Fe2Co4CuBe in P4/mmm, (101) face; ML-r2SCAN; surface energy γ: 2.57 J/m^2